entry: Ta₂SiTe₄ | ML-estimated fundamental gap | 0.15 electronvolts
entry: Cr₃.₃Pt₀.₇ | ML-estimated melting point | 1800 kelvins